Rough figures, taken from calculations and perturbed at random.

For La migration by the vacancy mechanism in HfO2 (P21/c, monoclinic, on Hf's site, paired with a vacancy of Hf, charge -5), the approximate DFT (r2SCAN) migration barrier Em in the [0 0 1] direction is about 3.4 eV.
Method: approximate DFT (r2SCAN); property: energy barrier for three-dimensional migration; structure: Mn migration by the vacancy mechanism in Ir (Fm-3m, fcc, on Ir's site, paired with a vacancy of Ir); value: 2.83 eV.
The approximate hybrid DFT (HSE06) result for the energy barrier for three-dimensional migration of diffusion of interstitial Li in zinc-blende BAs (charge state +1) is 1.30 eV.
With the approximate DFT (r2SCAN) functional, the energy barrier for three-dimensional migration for vacancy-assisted diffusion of substitutional Na on Mg sites in Mg1 O1 (charge state -3) (remark: The guest and the vacancy have formal charges of one sign, so they may repel, and be kept together only by the definition) works out to 1.4 eV.
